Neither calculated nor measured, every value below is a machine-learned model's estimate of what the named method would find. Some random noise has been added.

In this work, the defect binding energy (pair and separate parts all uncharged, positive means bound) for one Co atom in place of a host Si atom as a nearest neighbour of an extra Co atom between lattice sites in SiGe (F-43m) at the estimated HSE06 level is 1.6 eV.
Within estimated HSE06, the sequential binding energy (energy with which the preformed neutral cluster holds one further neutral interstitial) for interstitial Hf attached to the vacancy-centred In4V cluster in silicon comes to 1.04 eV.
Applied to an interstitial W atom bound to the vacancy-dopant cluster Ge2V in Si (Fd-3m) (remark: all defects neutral), estimated HSE06 gives the binding energy of the added interstitial as 2.9 eV.
Estimated HSE06 puts the pair stabilization energy (energy saved by combining two neutral defects into a neutral complex) for one Au atom in place of a host Ge atom and one Mg atom in place of a host Ge atom in adjacent positions in the Ge lattice at 1.1 eV.
Entry for the TePV cluster in germanium: estimated HSE06 full dissociation energy (cost of separating the cluster into a vacancy and individual dopants, all neutral) = 3.4 eV.
For the neutral-state binding energy of a single Ni interstitial and substitutional vanadium on the Si site side by side in SiGe, ordered as zinc blende (the real alloy is random), estimated HSE06 yields 1.33 eV.
Density functional theory with estimated HSE06 puts the total vacancy-dopant binding energy for a complex of one vacancy and two Ga and one Zn on adjoining lattice sites in silicon (remark: all defects neutral) at 4.4 eV.
